## Li3S2 (R-3)
ML-r²SCAN results
shear modulus: 20.9 GPa